Machine-learning estimates, not calculations

Formula  Theory  Remark  Result
P6/mmm AlB2(0001) on I4/mmm Ba2ZrS4(001)  ML-r2SCAN+rVV10  this method failed a lab check: work of separation  work per unit area to separate the interface into two free surfaces 0.81 J m-2
Rh(111) (Fm-3m) grown on Ge3N4(10-10) (P31c)  ML-r2SCAN+rVV10  this method failed a lab check: work of separation  work per unit area to separate the interface into two free surfaces 2.38 J m-2
TaS2(0001) (P63/mmc) grown on Ge(100) (Fd-3m)  ML-r2SCAN+rVV10  this method failed a lab check: work of separation  work per unit area to separate the interface into two free surfaces 1.11 J m-2
Pnma Ca2SiO4(110) on P42/mnm GeO2(101)  ML-r2SCAN+rVV10  -  work per unit area to separate the interface into two free surfaces 0.61 J m-2
HoRh(100) (Pm-3m) grown on CaGeN2(001) (I-42d)  ML-r2SCAN+rVV10  this method failed a lab check: work of separation  work per unit area to separate the interface into two free surfaces 2.75 J m-2
As(0001) (R-3m) grown on Ti2AlC(0001) (P63/mmc)  ML-r2SCAN+rVV10  -  work per unit area to separate the interface into two free surfaces 2.75 J m-2
PaN(100) (Fm-3m) grown on MgAl2O4(100) (Fd-3m)  ML-r2SCAN+rVV10  this method failed a lab check: work of separation  work per unit area to separate the interface into two free surfaces 2.22 J m-2
Pnma LaYO3(110) on I-42d MgGeP2(100)  ML-r2SCAN+rVV10  -  work per unit area to separate the interface into two free surfaces 1.58 J m-2
Pm-3n Nb3Sn(100) on Fm-3m KH(100)  ML-r2SCAN+rVV10  this method failed a lab check: work of separation  work per unit area to separate the interface into two free surfaces 0.93 J m-2
In(001) (I4/mmm) grown on Pt2Ge3(001) (Pnma)  ML-r2SCAN+rVV10  -  work per unit area to separate the interface into two free surfaces 1.69 J m-2
PtGe(011) (Pnma) grown on Pb(100) (Fm-3m)  ML-r2SCAN+rVV10  -  work per unit area to separate the interface into two free surfaces 1.26 J m-2
Ta3B2(111) (P4/mbm) grown on TaAs2(20-1) (C2/m)  ML-r2SCAN+rVV10  -  work per unit area to separate the interface into two free surfaces 3.77 J m-2
Rb2SnCl6(111) (Fm-3m) grown on Zr2N2S(0001) (P63/mmc)  ML-r2SCAN+rVV10  -  work per unit area to separate the interface into two free surfaces 0.38 J m-2
Sc(0001)/Y2Si2O7(110) interface  ML-r2SCAN+rVV10  this method failed a lab check: a work of adhesion's change between two substrates  reversible work per unit area to separate the interface into two free surfaces 1.66 J m-2
Fe(110)/N-terminated MoN(11−20) interface  ML-r2SCAN+rVV10  this method has passed no lab check, and failed one on pairs that react  reversible work per unit area to separate the interface into two free surfaces 2.64 J m-2
Nb6C5(11-1) (C2/m) grown on RbNdO2(0001) (R-3m)  ML-r2SCAN+rVV10  this method failed a lab check: work of separation  work per unit area to separate the interface into two free surfaces 0.65 J m-2
P-31m Ta2N(11-2-1) on Pm-3m NdHg(111)  ML-r2SCAN+rVV10  -  work per unit area to separate the interface into two free surfaces 2.71 J m-2
Ir(111) (Fm-3m) grown on MoSi2(001) (I4/mmm)  ML-r2SCAN+rVV10  -  work per unit area to separate the interface into two free surfaces 4.69 J m-2
C(100) (Fd-3m) grown on Ar(110) (Fm-3m)  ML-r2SCAN+rVV10  -  work per unit area to separate the interface into two free surfaces 0.4 J m-2
VB2(10-12) (P6/mmm) grown on SrMg(110) (Pm-3m)  ML-r2SCAN+rVV10  -  work per unit area to separate the interface into two free surfaces 2.22 J m-2
TiN(100) (Fm-3m) grown on SrGa4(112) (I4/mmm)  ML-r2SCAN+rVV10  -  work per unit area to separate the interface into two free surfaces 1.21 J m-2
ScGe(010) (Cmcm) grown on Ti9Se2(010) (Pbam)  ML-r2SCAN+rVV10  -  work per unit area to separate the interface into two free surfaces 1.93 J m-2
NiSi(001) (Pnma) grown on Ti5Se4(110) (I4/m)  ML-r2SCAN+rVV10  -  work per unit area to separate the interface into two free surfaces 1.31 J m-2
Pt(111)/Ta2O5(111) interface  ML-r2SCAN+rVV10  this method failed a lab check: a work of adhesion's change between two substrates  reversible work per unit area to separate the interface into two free surfaces 1.05 J m-2
Ce(001) on SrO(110) (rock salt structure)  ML-r2SCAN+rVV10  this method failed a lab check: a work of adhesion's change between two substrates  reversible work per unit area to separate the interface into two free surfaces 1.78 J m-2
Ca(001) on LaScO3(001) (orthorhombic perovskite structure)  ML-r2SCAN+rVV10  this method failed a lab check: a work of adhesion's change between two substrates  reversible work per unit area to separate the interface into two free surfaces 1.22 J m-2
Au(100) (Fm-3m) grown on Sr2Sn(100) (Pnma)  ML-r2SCAN+rVV10  this method failed a lab check: work of separation  work per unit area to separate the interface into two free surfaces 1.95 J m-2
Pd3S(111) (Cmcm) grown on NaI(100) (Fm-3m)  ML-r2SCAN+rVV10  this method failed a lab check: work of separation  work per unit area to separate the interface into two free surfaces 0.77 J m-2
MgAu(110) (Pm-3m) grown on SrF2(110) (Fm-3m)  ML-r2SCAN+rVV10  this method failed a lab check: work of separation  work per unit area to separate the interface into two free surfaces 0.6 J m-2
TaMoN(001) (P4/nmm) grown on BaZnOS(010) (Cmcm)  ML-r2SCAN+rVV10  this method failed a lab check: work of separation  work per unit area to separate the interface into two free surfaces 0.77 J m-2
YCo5(0001) (P6/mmm) grown on KCl(110) (Fm-3m)  ML-r2SCAN+rVV10  this method failed a lab check: work of separation  work per unit area to separate the interface into two free surfaces 0.64 J m-2
SrGd2O4(100) (Pnma) grown on RbSmS2(0001) (R-3m)  ML-r2SCAN+rVV10  -  work per unit area to separate the interface into two free surfaces 0.82 J m-2